{"compound": "SeThV2O8", "space_group": "I-4m2", "method": "ML-r²SCAN shifted to the HSE06 gap", "birefringence at long wavelengths": 0.28}
{"compound": "Ni6VSr6RbO19", "space_group": "R-3", "method": "ML-r²SCAN+U shifted to the HSE06 gap", "birefringence at long wavelengths": 0.188}
{"compound": "C10H12Ta4", "space_group": "P21/c", "method": "ML-r²SCAN+rVV10 shifted to the HSE06 gap", "birefringence at long wavelengths": 0.36}
{"compound": "H2Pb2IBrO2", "space_group": "Pnn2", "method": "ML-r²SCAN shifted to the HSE06 gap", "birefringence at long wavelengths": 0.093}
{"compound": "La4Ti2Ag10S13", "space_group": "I-42m", "method": "ML-r²SCAN shifted to the HSE06 gap", "birefringence at long wavelengths": 0.079}
{"compound": "matlockite-type PbBrF", "method": "ML-r²SCAN shifted to the HSE06 gap + spin-orbit coupling", "birefringence at long wavelengths": 0.166}
{"compound": "LaMoO4F", "space_group": "C2/m", "method": "ML-r²SCAN shifted to the HSE06 gap", "birefringence at long wavelengths": 0.068}
{"compound": "Ag2Si3OBr12", "space_group": "R-3m", "method": "ML-r²SCAN shifted to the HSE06 gap", "birefringence at long wavelengths": 0.028}
{"compound": "C30H20Cd3O14S12", "space_group": "P-1", "method": "ML-r²SCAN+rVV10 shifted to the HSE06 gap", "birefringence at long wavelengths": 0.43}
{"compound": "AlCu3O8Se2I", "space_group": "Pmmn", "method": "ML-r²SCAN+rVV10 shifted to the HSE06 gap", "birefringence at long wavelengths": 0.168}
{"compound": "HfMgSr2S5", "space_group": "Cmc21", "method": "ML-r²SCAN+rVV10 shifted to the HSE06 gap", "birefringence at long wavelengths": 0.104}
{"compound": "Fe3SeS2O12F3", "space_group": "Cc", "method": "ML-r²SCAN+U shifted to the HSE06 gap", "birefringence at long wavelengths": 0.064}